Estimated by a model fitted to DFT

{"formula": "tetragonal Y2BiO2 (001)/orthorhombic LaRh (001) interface", "xc": "ML-r²SCAN+rVV10", "work of interfacial separation [J/m^2]": 2.2}
{"formula": "tetragonal Nb5Si3 (110)/hexagonal YB2 (10-11) interface", "xc": "ML-r²SCAN+rVV10", "work of interfacial separation [J/m^2]": 3.16}
{"formula": "Fm-3m Pd(100) on P63mc InN(10-10)", "xc": "ML-r²SCAN+rVV10", "remark": "this method failed a lab check: work of separation", "work of interfacial separation [J/m^2]": 2.55}
{"formula": "H-phase Ti2AlN (0001)/orthorhombic LiC (112) interface", "xc": "ML-r²SCAN+rVV10", "remark": "this method failed a lab check: work of separation", "work of interfacial separation [J/m^2]": 2.85}
{"formula": "α-Ge3N4 (10-10)/cubic RbF (100) interface", "xc": "ML-r²SCAN+rVV10", "work of interfacial separation [J/m^2]": 1.04}
{"formula": "cubic Tl2PtCl6 (110)/rhombohedral RbHoSe2 (10-11) interface", "xc": "ML-r²SCAN+rVV10", "work of interfacial separation [J/m^2]": 0.44}
{"formula": "I4/mmm TiAl3(001) on I-42d ZnGeAs2(110)", "xc": "ML-r²SCAN+rVV10", "remark": "this method failed a lab check: work of separation", "work of interfacial separation [J/m^2]": 2.16}
{"formula": "face-centered cubic Rh (100)/cubic PdCu3 (111) interface", "xc": "ML-r²SCAN+rVV10", "work of interfacial separation [J/m^2]": 4.02}
{"formula": "Im-3m Nb(110) on P4/mmm MnPt(001)", "xc": "ML-r²SCAN+rVV10", "work of interfacial separation [J/m^2]": 4.21}
{"formula": "tetragonal Ti2N (111)/tetragonal Nb3Si2 (100) interface", "xc": "ML-r²SCAN+rVV10", "work of interfacial separation [J/m^2]": 3.63}
{"formula": "hexagonal Zr (10-10)/hexagonal BeO (0001)A interface", "xc": "ML-r²SCAN+rVV10", "remark": "this method failed a lab check: work of separation", "work of interfacial separation [J/m^2]": 2.44}
{"formula": "tetragonal V3B2 (100)/monoclinic Ni3Sn4 (001) interface", "xc": "ML-r²SCAN+rVV10", "work of interfacial separation [J/m^2]": 3.83}
{"formula": "Pnma PdSi(111) on I4/mmm TiAl3(001)", "xc": "ML-r²SCAN+rVV10", "work of interfacial separation [J/m^2]": 3.37}
{"formula": "cubic Fe3O4 (100)/tetragonal PbF4 (001) interface", "xc": "ML-r²SCAN+rVV10", "remark": "this method failed a lab check: work of separation", "work of interfacial separation [J/m^2]": 4.96}
{"formula": "P-4m2 HgCdTe2(001) [zincblende (100)] on P-3m1 Pr2O3(0001)", "xc": "ML-r²SCAN+rVV10", "work of interfacial separation [J/m^2]": 0.53}
{"formula": "hexagonal Ti (0001)/CaF2-type NiSi2 (110) interface", "xc": "ML-r²SCAN+rVV10", "work of interfacial separation [J/m^2]": 4.14}